formula & space group & case & method & remark & result \\
\hline
BiGd3N3(1 0 0) slab & #12 & - & an ML model of the study of adsorption in HSE06+D4 (starting from r2SCAN's structures) & - & adsorption energy of H by HSE06+D4 -0.7 eV \\
Fe2Y2O5F2 & #141 & - & ML-r²SCAN & - & electronic permittivity by r2SCAN 4.5 \\
amorphous Al52Sb37Sr11 oxide & - & - & an ML model of a learned potential & - & density 3.9 g/cm³ \\
WTi3N6 & #129 & - & ML-r²SCAN & - & shear modulus 96 GPa \\
β-Al0.25In0.25Ga1.5O3/β-Al1.5In0.5O3 on β-Ga2O3(010) & - & - & an ML model of a dielectric-dependent hybrid with spin–orbit coupling & this method failed a lab check & electron barrier from the first layer into the second 0.8 eV \\
V2O2F3 & #9 & - & ML-r2SCAN+U & without LO-TO splitting & top optical phonon 775 cm⁻¹ \\
Hf3Y4O12 & #2 & yttrium vacancy diffusion, ion charge: 3, path: the easiest & ML-r2SCAN on a learned potential's paths & - & migration barrier 2.8 eV \\
NbTeS4 & #14 & - & ML-r²SCAN & - & plasma frequency 2.8 eV \\
PdNiSc2 & #165 & - & ML-r²SCAN & - & energy of formation -0.7 eV per atom \\
normal spinel MgIn2S4(100) deposited on cubic BaZrO3(100) & - & - & ML-r2SCAN+rVV10 & this method failed a lab check & work of separation 0.8 J/m² \\
CuNiF7 & P-1 & - & ML-r²SCAN & - & hole mass 5 m_e \\
glassy aluminum hafnium oxynitride (Hf/(Al+Hf) = 0.12, N/(N+O) = 0.19) & - & - & ML-r2SCAN with HSE06's shift & a learned potential made the glass; this method failed a lab check & estimated Tauc gap 4.8 eV \\
Fm-3m HfC(100) on P6/mmm SrPd5(10-10) & - & - & ML-r2SCAN+rVV10 & this method failed a lab check & work of separation 2.7 J/m² \\
AgLa2P2O & #12 & Va_{O}^{×}, O-rich & ML-r²SCAN & - & defect formation energy 6.2 eV \\
Sc2Cu2Hg & P4/mbm & (201) surface & ML-r²SCAN & - & adsorption energy of O by r2SCAN -2.8 eV \\
InAs/In0.625Al0.375As on GaSb(110) & - & - & ML-HSE06 with spin–orbit coupling & this method failed a lab check & electron barrier from the first layer into the second 0.3 eV \\
Fe3LuBa2O8 & #123 & - & ML-r2SCAN+U and HSE06 & - & static permittivity 23 \\
AlLiK2H6 & #164 & - & ML-HSE & - & estimated band gap 3.6 eV \\
B3H5N5 & #14 & - & ML-r2SCAN+rVV10 & - & hole mass 5 m_e \\
Au2Pt2Ru & #166 & - & ML-r²SCAN & - & shear modulus 48 GPa \\
In0.5Ga0.5As0.5625P0.4375/InGaP (43.75% In) heterojunction, (001) orientation, at the in-plane lattice constant of GaAs0.5P0.5 & - & - & ML-HSE06 with spin–orbit coupling & this method failed a lab check & electron barrier from the first layer into the second 0.3 eV \\
ZrTaTe & #129 & - & ML-r2SCAN, from the Fermi surface & - & mean plasma frequency 3.5 eV \\
calcium pyrotantalate & #4 & - & ML-r²SCAN & - & shear modulus 78 GPa \\
Pt3Bi3Ti3Rb2O22 & #139 & - & ML-r2SCAN+rVV10, from the Fermi surface & - & mean plasma frequency 1.2 eV \\
ScTaO4 & P2/c & interstitial Zn & an ML model of the study of a defect (r2SCAN, against HSE06's band edges, with one trapped carrier's self-interaction removed) & further charges may be stable & defect's formation energy in mid-gap, under the growth that favours it 0.3 eV \\
AlGaZnTeSe3 & #1 & - & ML-r2SCAN+rVV10 & - & shear modulus 26 GPa \\
columbium & - & Pt at infinite dilution & ML-r²SCAN & - & heat of solution from its element -1.9 eV \\
W3Mg2O8 & #15 & - & ML-r²SCAN & - & mean electron mass 7 electron masses \\
GaSi4O9 & #2 & - & ML-r²SCAN & - & static permittivity 5.0 \\
Eu4Pu3O12 & P-1 & - & ML-r2SCAN+U & - & estimated band gap 0.2 eV \\
glassy Al0.63Sr0.21Zn0.16O1.32 & - & - & ML-r2SCAN+rVV10 & a learned potential made the glass & formation energy -3.0 eV/atom \\
C21H14BrNO & #2 & - & ML-HSE & - & estimated band gap 3.1 eV \\